Learned estimates of DFT results for materials that may not exist:

Calculations on β-AlGaO₃/β-Al₀.₂₅In₀.₅Ga₁.₂₅O₃ (substrate: β-Al₁.₅In₀.₅O₃(2̄01)) with an ML model of a dielectric-dependent hybrid with spin–orbit coupling (remark: this method failed a lab check) yield an E_c(β-Al₀.₂₅In₀.₅Ga₁.₂₅O₃) - E_c(β-AlGaO₃) of -0.83 eV. With ML-DFT (r2SCAN), we obtain for monoclinic palladium indium phosphide (Pd₈InP₂) [C2/m] a bulk modulus B_0 of 160 GPa. With ML-DFT (r2SCAN), we obtain for tetragonal intermetallic Hf₅InZn₄ [P4/mmm] a plasma frequency of 3.01 eV. Calculations on RhIn on CdTe(110) with ML-DFT (r2SCAN) yield an energy per unit interface area of 0.74 J m⁻². With ML-DFT (r2SCAN), we obtain for the (311) face of cubic iron cobalt oxide (FeCo₂O₄) [Fd3̄m] a γ_surf of 1.83 J m⁻². Calculations on monoclinic intermetallic Hf₂Ta₁₅W₁₂ [C2/c] with ML-DFT (r2SCAN) yield a plasma frequency of 4.84 eV. With ML-hybrid DFT (HSE06), we obtain for FrSbAs [P-1] a predicted E_gap of 1.02 eV. With ML-DFT (r2SCAN), we obtain for non-crystalline Zr₀.₄₈Ni₀.₂₇Cu₀.₁₇Si₀.₀₈ (remark: a learned potential made the glass) a density (d) of 7.19 g/cm^3.